A fitted model's guesses (not simulated directly).

[ML-DFT (r2SCAN)] Ta3Ti6InGa2SiGe2 (space group Immm): stiffness coefficient c66 = 105 GPa
[ML-r²SCAN shifted to the HSE06 gap] K3AgHf2S6 (space group C2/m): optical constant n at 589 nm = 2.6
[ML-DFT (r2SCAN)] LaVPdAg2 (space group P-6m2): resistivity–mean free path product (ρλ) = 24 ×10⁻¹⁶ Ω m²
[ML-DFT (r2SCAN)] Sc3Ir2Ni (space group P4/mmm): lowest Drude plasma frequency = 3.9 eV
[ML-hybrid DFT (HSE06)] CsLiNpO3 (space group Cmcm), Li vacancy (remark: further charges may be stable): E_CBM - E(0/−) = 2.5 eV
[ML-r²SCAN+rVV10 shifted to the HSE06 gap] ClF7 (space group Aea2): photon energy hν at the 10 per micron onset of direct absorption = 6.4 eV
[ML-DFT (r2SCAN)] SrCaV2O7 (space group Pnma): density-of-states mass md* for holes = 8 m_0
[ML-DFT (r2SCAN)] FPd3Ga (space group C2/m): localized surface plasmon resonance quality factor −ε1/ε2 at 633 nm = 0.2